# Output of a DFT surrogate for known or invented materials

At the ML-r2SCAN level, the (211) Ba2Ru3O9 surface (space group I23, No. 197) shows a work function φ of 4.54 eV. At the ML-r2SCAN level, the (112) surface of CaZn2Sn2Ge3 (space group P4/mmm) shows a work function φ of 4.07 eV. According to ML-r2SCAN, Sc3Nb2Y5 (space group C2/m, No. 12) has a shear modulus G of 27.4 GPa. According to ML-r2SCAN+rVV10, Al5Tl6In3Se12S2 (space group P-1, No. 2) has a mean κ_lat at 300 K with no phonon–isotope scattering (r2SCAN phonon BTE) of 0.33 W/m·K. According to ML-r2SCAN, Mg4Fe6Sn5Te3Pd6 (space group R-3m, No. 166) has an ω_p of 2.66 eV. According to ML-LDA, PaScIr (space group P-62m, No. 189) has a predicted VBM–CBM gap of 0.00 eV. According to ML-BEEF-vdW, on RPBE's structures, the (10-1) surface of SrGeO2 (space group P21/m) has an E_ads of CO (BEEF-vdW) of -0.26 eV. According to ML-HSE06, LaMn2SiN (space group Cmcm) has a predicted VBM–CBM gap of 0.00 eV. According to ML-r2SCAN, the amorphous SiO2/HfO2 interface with 3.6×10¹⁴ bismuth atoms per cm² added as an oxide layer (remark: a learned potential made the glass; this method failed a lab check; the HfO2 is largely crystalline) has a V_t shift of -0.719 V. At the ML-r2SCAN level, ZrCoPtGa (space group I4/mmm, No. 139) shows a shear modulus G of 60 GPa. According to ML-HSE06 with spin–orbit coupling, Si0.84375Ge0.15625/Si0.15625Ge0.84375 on Si0.5Ge0.5(110) (remark: this method failed a lab check) has a conduction band lineup (Si0.15625Ge0.84375 measured from Si0.84375Ge0.15625) of 0.32 eV. According to ML-PBEsol, the (10-11) ScTi2SiGe2N surface (space group P3m1, No. 156) has a surface energy per unit area of 1.35 J/m2. According to ML-r2SCAN with HSE06 band edges, a LaZn4 contact to c-BN(110) (remark: this method failed a lab check) has a Φ_Bn of 2.27 eV. At the ML-HSE06 with spin–orbit coupling level, Si0.8125Ge0.1875/Si0.09375Ge0.78125Sn0.125 on GaAs(110) (remark: this method failed a lab check) shows a valence band lineup (Si0.8125Ge0.1875 measured from Si0.09375Ge0.78125Sn0.125) of -0.68 eV. At the ML-r2SCAN with HSE06 band edges level, a vacancy on the O sublattice (V_O) in GeO2 (space group I4_1/amd, No. 141) (in the growth environment that most promotes this defect) (remark: further charges may be stable) shows an E_form (E_F at midgap) of 0.37 eV. According to ML-r2SCAN, RuAl2Sn4 (space group I4/mmm, No. 139) has an ω_p of 4.79 eV.